ML estimates for known or invented materials (not simulated directly)

[ML-r²SCAN] Zr6NbIn (P4/mmm): longitudinal wave velocity = 4.55 km s⁻¹
[ML-r²SCAN] monoclinic Be2Co2Zr (No. 12): longitudinal wave velocity = 5.80 km s⁻¹
[ML-r²SCAN] hexagonal Ta2CSb (No. 194): longitudinal wave velocity = 4.91 km s⁻¹
[ML-r²SCAN+rVV10] tetragonal Sc12La3Se5S10 (No. 123): longitudinal wave velocity = 5.90 km s⁻¹
[ML-r²SCAN] hexagonal Cr3Ta2Si (No. 194): longitudinal wave velocity = 6.36 km s⁻¹
[ML-r²SCAN+rVV10] rhombohedral WSiSe3 (No. 148): longitudinal wave velocity = 3.30 km s⁻¹
[ML-r²SCAN] tetragonal FeVTa2 (No. 123): longitudinal wave velocity = 4.87 km s⁻¹
[ML-r²SCAN] Sn2Co3Zn (P-3m1): longitudinal wave velocity = 4.85 km s⁻¹
[ML-r²SCAN] monoclinic SZn11As (No. 12): longitudinal wave velocity = 4.19 km s⁻¹
[ML-r²SCAN+rVV10] Ba3Te2S (Cmc21): longitudinal wave velocity = 3.33 km s⁻¹
[ML-r²SCAN+U] Mg4AlBAsPO12 (R3m): longitudinal wave velocity = 8.32 km s⁻¹
[ML-r²SCAN+rVV10] orthorhombic MoMg2AgSe4 (No. 26): longitudinal wave velocity = 3.97 km s⁻¹
[ML-r²SCAN] BaGe2B2O8 (Pnma): longitudinal wave velocity = 5.77 km s⁻¹
[ML-r²SCAN] hexagonal BiAl3IrY3Si (No. 174): longitudinal wave velocity = 5.00 km s⁻¹
[ML-r²SCAN] tetragonal TiYSb (No. 129): longitudinal wave velocity = 5.00 km s⁻¹
[ML-r²SCAN] tetragonal IrGa12ZnNb2 (No. 129): longitudinal wave velocity = 5.06 km s⁻¹